Surrogate-model predictions

compound  theory  work of separation [J/m²]
monoclinic MoO2(010)/hexagonal HfB2(0001) stack  estimated r²SCAN+rVV10  4.3
Fd-3m ZrW2(100) on I4/mmm Mn2Au(001)  estimated r²SCAN+rVV10  4.5